Output of a DFT surrogate (not calculations)

| Crystal | Space group | System | Theory | Result |
|---|---|---|---|---|
| (301)-oriented Co8Ni surface | I4/mmm, #139 | - | ML-r²SCAN | adsorption energy of O by r2SCAN -0.42 eV |
| (10-1)-oriented V2Sc surface | P-1, #2 | - | ML-RPBE | adsorption energy of N by RPBE -2.82 eV |
| Ba8Rh2N | C2/m | (110) surface | ML-RPBE | adsorption energy of H by RPBE -0.53 eV |
| NiIn3 | P42/mnm | (112) surface | ML-RPBE | adsorption energy of CO by RPBE -1.22 eV |
| (10-1)-oriented Hf4YC6 surface | C2/m, #12 | - | ML-RPBE | adsorption energy of OH by RPBE -1.04 eV |
| Sc8NiGa3 | P63mc | (10-10) surface | ML-RPBE | adsorption energy of C by RPBE 0.83 eV |
| (100)-oriented V3H surface | Pm-3n, #223 | - | ML-r²SCAN | adsorption energy of F by r2SCAN -2.51 eV |
| (001)-oriented Al2Mo3Si4 surface | C2, #5 | - | ML-r²SCAN | adsorption energy of COOH by r2SCAN -1.84 eV |
| (10-1)-oriented GaInBi2O6 surface | Pm, #6 | - | an ML model of the study of adsorption in HSE06 (starting from r2SCAN+rVV10's structures) | adsorption energy of H by HSE06 -0.14 eV |
| (100)-oriented In2PbS4 surface | Pnma, #62 | - | ML-RPBE | adsorption energy of H by RPBE 0.73 eV |
| (001)-oriented CuRh surface | Pmmn, #59 | - | ML-r²SCAN | adsorption energy of NH2 by r2SCAN -0.22 eV |
| vanadium monoboride (VB) | Cmcm, #63 | (131) slab | ML-BEEF-vdW, on RPBE's structures | adsorption energy of OH by BEEF-vdW -1.58 eV |
| (10-10)-oriented Zr12As13 surface | R-3m, #166 | - | ML-r²SCAN | adsorption energy of F by r2SCAN -2.50 eV |
| (11-21)-oriented AlNiLa surface | P-62m, #189 | - | an ML model of the study of adsorption in HSE06+D4 (starting from r2SCAN's structures) | adsorption energy of OH by HSE06+D4 -2.04 eV |
| (011)-oriented NiTaAs surface | Pnma, #62 | - | ML-r²SCAN | adsorption energy of N by r2SCAN -1.43 eV |
| (001)-oriented ReZrP surface | P4/nmm, #129 | - | ML-RPBE | adsorption energy of H by RPBE 0.01 eV |
| (11-20)-oriented AlInZn3O6 surface | R3m, #160 | - | ML-RPBE | adsorption energy of Cl by RPBE 0.17 eV |
| (100)-oriented Si28C3P surface | I-43m, #217 | - | ML-BEEF-vdW, on RPBE's structures | adsorption energy of S by BEEF-vdW -1.60 eV |
| (11-22)-oriented W13La3Si2 surface | P6/mmm, #191 | - | ML-RPBE | adsorption energy of C by RPBE 0.56 eV |
| (101)-oriented Y2C2Te surface | C2/c, #15 | - | an ML model of the study of adsorption in HSE06+D4 (starting from r2SCAN's structures) | adsorption energy of H by HSE06+D4 -0.22 eV |
| (01-12)-oriented GaScCa3O6 surface | R3m, #160 | - | ML-RPBE | adsorption energy of H by RPBE 0.29 eV |
| (010)-oriented Sn3Co4Se5 surface | Pca2_1, #29 | - | ML-RPBE | adsorption energy of N by RPBE 1.43 eV |
| (10-12)-oriented AlNi3YB surface | P6/mmm, #191 | - | ML-r²SCAN | adsorption energy of H by r2SCAN -0.82 eV |
| (001)-oriented TiNa2O2S surface | Cmcm, #63 | - | an ML model of the study of adsorption in HSE06+D4 (starting from r2SCAN's structures) | adsorption energy of OH by HSE06+D4 1.28 eV |